Rough figures, taken from calculations and perturbed at random

tetragonal strontium titanium trioxide, interstitial Mo (Moᵢ) diffusion, net charge +6 by approximate DFT-r2SCAN (remark: In r2SCAN a form with the displaced host atom further from the guest, or the host further rearranged, lies up to 0.1 eV below the lowest compact form) => 3D migration energy barrier Em 3.31 eV
corundum aluminum(III) oxide, interstitial Mo (Moᵢ) diffusion, doubly positive, unpaired electrons: 2 by approximate DFT-r2SCAN (remark: 1 of the search's elastic bands or relaxations gave no result, which could hide a lower path) => migration barrier Em in the [0 0 1] direction 3.27 eV
hcp titanium, interstitial B (Bᵢ) diffusion by approximate DFT-r2SCAN => migration barrier in the (0 0 1) plane 1.55 eV
Ni [Fm-3m], Pd migration by the vacancy mechanism, fcc, on Ni's site, paired with a vacancy of Ni by approximate DFT-r2SCAN => 3D migration energy barrier Em 1.69 eV
LaAlO3 [R-3c], S migration by the interstitial mechanism, rhombohedral, charge +2 by approximate DFT-r2SCAN => migration barrier Em in the [1 2 1̄] direction 1.85 eV
ZrO2 [P21/c], Ar migration by the interstitial mechanism, monoclinic, charge 0 by approximate DFT-r2SCAN => migration barrier in the (1 0 0) plane 2.65 eV
tetragonal tin(II) oxide, interstitial Mo (Moᵢ) diffusion, doubly positive, unpaired electrons: 2 by approximate DFT-HSE06 (remark: The search reached its limit of time before it had tried every likely hop, so a lower path is likelier than usual) => migration barrier in the (0 0 1) plane 1.74 eV
In2O3 [Ia-3], Ga migration by the vacancy mechanism, bixbyite, on In's site, paired with a vacancy of In, charge -3 by approximate DFT-HSE06 => 3D migration energy barrier Em 1.98 eV
CaF2 [Fm-3m], Mo migration by the interstitial mechanism, fluorite-type, charge +2 by approximate DFT-r2SCAN (remark: r2SCAN's barrier changed by -0.50 eV from the smaller supercell to the larger, so it may not be converged in the cell's size; The program warned of excitonic_instability at the lowest form or on the highest hop, so an electronic state may not be the lowest; At the highest saddle the closed shell isn't the lowest electronic state; If the spin changes on the way, to 2 unpaired electrons, the barrier in r2SCAN in the smaller cell could be as low as 3.77 eV; If the spin changes on the way, to 4 unpaired electrons, the barrier in r2SCAN could be as low as 2.74 eV; If the spin changes on the way, to 4 unpaired electrons, the barrier in HSE06 could be as low as 2.74 eV) => 3D migration energy barrier Em 4.06 eV
orthorhombic disilicon dinitride oxide, interstitial S (Sᵢ) diffusion, doubly negative by approximate DFT-r2SCAN => migration barrier Em in the [0 0 1] direction 1.06 eV
TiO2 [P42/mnm], B migration by the interstitial mechanism, rutile, charge +3 by approximate DFT-HSE06 => migration barrier Em in the [0 0 1] direction 0.46 eV
monoclinic hafnium(IV) oxide, interstitial As (Asᵢ) diffusion, triply positive by approximate DFT-r2SCAN => migration barrier Em in the [1 0 1] direction 3.32 eV
Ga2O3 [C2/m], Br migration by the interstitial mechanism, β-phase, charge +1 by approximate DFT-HSE06 => migration barrier Em in the [0 1 0] direction 0.1 eV
gallium monoarsenide, interstitial Fe (Feᵢ) diffusion, singly positive, unpaired electrons: 3 by approximate DFT-HSE06 (remark: The search reached its limit of time before it had tried every likely hop, so a lower path is likelier than usual) => 3D migration energy barrier Em 0.55 eV
molybdenum, diffusion of Mo-site Cu via Mo vacancies by approximate DFT-r2SCAN => 3D migration energy barrier Em 1.47 eV
Ge [Fd-3m], F migration by the interstitial mechanism, diamond-cubic, charge -1 by approximate DFT-r2SCAN => 3D migration energy barrier Em 1.03 eV
zircon-type ZrSiO₄, interstitial H (Hᵢ) diffusion, singly negative by approximate DFT-HSE06 => 3D migration energy barrier Em 0 eV
hexagonal lanthanum sesquioxide, interstitial Mo (Moᵢ) diffusion, doubly positive by approximate DFT-r2SCAN (remark: The lowest form's or the saddle's largest moves, in the smaller cell and then in HSE06, add up to over 0.8 Å, so HSE06's value is less sure; If the spin changes on the way, to 2 unpaired electrons, the barrier in r2SCAN could be as low as 2.43 eV; If the spin changes on the way, to 2 unpaired electrons, the barrier in HSE06 could be as low as 2.43 eV) => migration barrier in the (0 0 1) plane 2.74 eV
TaN [P-6m2], F migration by the vacancy mechanism, WC-type, on N's site, paired with a vacancy of N by approximate DFT-r2SCAN => migration barrier in the (0 0 1) plane 3.66 eV
4H-carborundum, interstitial Li (Liᵢ) diffusion, singly positive by approximate DFT-HSE06 => migration barrier in the (0 0 1) plane 1.62 eV
bixbyite scandium sesquioxide, interstitial Be (Beᵢ) diffusion, doubly positive by approximate DFT-r2SCAN => 3D migration energy barrier Em 2.04 eV
zinc telluride, interstitial Sb (Sbᵢ) diffusion, singly negative by approximate DFT-HSE06 (remark: The final single points moved r2SCAN's barrier by +0.14 eV, so it depends on the k-points, or on which electronic state a run finds) => 3D migration energy barrier Em 1.19 eV
bixbyite yttrium sesquioxide, interstitial Sb (Sbᵢ) diffusion, singly negative by approximate DFT-r2SCAN => 3D migration energy barrier Em 1.82 eV
α-quartz germanium(IV) oxide, interstitial Ni (Niᵢ) diffusion, singly positive, unpaired electrons: 1 by approximate DFT-HSE06 => migration barrier Em in the [0 0 1] direction 0.28 eV